Compound & Symmetry & System & Method & Result \\
\hline
Tb$_{3}$CuSiSe$_{7}$ & P6$_{3}$ & - & ML-r²SCAN & electronic part of the relative permittivity (ε$_{el}$) 8.0 \\
La$_{6}$Zr$_{3}$Ga$_{3}$Ag$_{7}$ & P1 & - & ML-r²SCAN & shear modulus μ 21 GPa \\
CdC$_{2}$O$_{2}$N$_{2}$H$_{6}$Br$_{2}$ & P$\bar{1}$ & (10$\bar{1}$)-oriented surface & ML-r2SCAN+rVV10 & surface energy σ 0.2 J m⁻² \\
La3Mg7In4 & Immm & - & ML-r²SCAN & free-carrier plasma frequency 2.4 eV \\